Estimates, from a fitted model

Columns: ML-estimated band gap [eV]; ML-estimated ε_0
KInS3, 2.5, 10.7
GaAs<sub>0.66</sub>Sb<sub>0.34</sub>, 0.9, 14.4
Cu<sub>2</sub>ZnSn<sub>0.57</sub>Si<sub>0.43</sub>S<sub>4</sub>, 1.9, 9.7
S<sub>0.98</sub>Se<sub>0.02</sub>, 2.6, 5.8
Ga<sub>2</sub>HfSe<sub>6</sub>Zn, 2.1, 12.3
O<sub>5</sub>Rb<sub>2</sub>Zr<sub>2</sub>, 4.8, 14.4
FeGa<sub>2</sub>I<sub>4</sub>O<sub>15</sub>Pd, 1.9, 10.8
V2Ru9O31, 1.0, 18.3